Rough figures, taken from calculations and perturbed at random.

Here the metastable E_CBM - E(2+/+) for Mg on Hf's site next to a vacancy of O in monoclinic HfO2 (P21/c) (remark: the host may rearrange around Mg_Hf–v_O(+2)) is given by approximate HSE06 as 4.16 eV.
For Ti migration by the vacancy mechanism in GaN (P63mc, wurtzite, on Ga's site, paired with a vacancy of Ga, charge -2), the highest solute-jump saddle-point energy Esp at the approximate r²SCAN level of theory is 1.16 eV.
Approximate HSE06 complex binding energy for neutral pair from neutral constituents (isolated defects minus complex) for the (O_P–O_P) defect complex in InP: about 1.09 eV.
Based on approximate r²SCAN+rVV10 with HSE06 band edges, the barrier height for electrons going from GeI2 to GaSe for GaSe on GeI2 is estimated at about 0.2 eV.
If approximate r²SCAN is used for the Si0.75Ge0.25/Si(110) heterojunction with Br incorporated interstitially at the interface (1.19×10¹⁴ cm⁻²) (remark: another sort of site lies lower; the alloy is an ordered stand-in), the resulting ΔE_seg (Si0.75Ge0.25 bulk → interface) is about -0.03 eV.
The table lists the approximate HSE06 complex binding energy for Ga_Si⁻ + O_C⁺ → (Ga_Si-O_C)⁰ (isolated defects minus complex) for the (Ga_Si–O_C) defect complex in 4H-SiC as 1.30 eV.
Entry for Li on Be's site next to a vacancy of Be in wurtzite BeO (P63mc) (remark: Li_Be–v_Be can rearrange into a lower defect): approximate HSE06 E_CBM - E(2-/3-) = about 6.40 eV.
The approximate r²SCAN+rVV10 with HSE06 band edges value of the barrier height for electrons going from Na2S to HfS2 for Na2S(111) covered by HfS2(0001) is -2.6 eV.
What does approximate HSE06 give for the E(2-/3-) - E_VBM of N vacancy in β-Si3N4 (P63/m)? about 5.11 eV.
Note on NdBO3(101) on Si2N2O(110): W_sep with approximate r²SCAN+rVV10 is 2.03 J/m^2.
The approximate r²SCAN (Ansatz, relaxing) result for the energy of segregation per defect of Cu Σ3(111) with substitutional B at the compressed GB site is about -0.48 eV.
